Values estimated by a neural network for real and hypothetical materials (not first-principles results).

C₁₀H₂₀O₃S₂ (space group P1̄, triclinic) / ML-r2SCAN+rVV10 / electron density of states mass: 6.7 m_e
KGdW₂O₈ (space group P3̄m1, trigonal) / ML-DFT (r2SCAN) / electron density of states mass: 2.23 m_e
HBrO₃ (space group P2₁/c, monoclinic) / ML-r2SCAN+rVV10 / electron density of states mass: 3.3 m_e
RuHCO3 (space group P21/c) / ML-r2SCAN+U+rVV10 / electron density of states mass: 8.4 m_e
SrCeWN₄ (space group P2₁/m, monoclinic) / ML-DFT (r2SCAN) / electron density of states mass: 20.3 m_e
Ba₂AgSnH₆ (space group I4/mmm, tetragonal) / ML-DFT (r2SCAN) / electron density of states mass: 1.26 m_e
NiGe₂₃ (space group Pm3̄n, cubic) / ML-DFT (r2SCAN) / electron density of states mass: 0.36 m_e
Fr₂TlCoI₆ (space group C2/m, monoclinic) / ML-r2SCAN+U / electron density of states mass: 5.0 m_e
TaPCl₁₀ (space group P1̄, triclinic) / ML-r2SCAN+rVV10 / electron density of states mass: 3.8 m_e
Ra₆Na₃Li₃U₄F₃₀ (space group I4₁/amd, tetragonal) / ML-r2SCAN+U / electron density of states mass: 6.4 m_e
KSrB₅O₉ (space group P2₁/c, monoclinic) / ML-DFT (r2SCAN) / electron density of states mass: 0.59 m_e
TlGaSe₃ (space group P2₁/c, monoclinic) / ML-r2SCAN+rVV10 / electron density of states mass: 0.83 m_e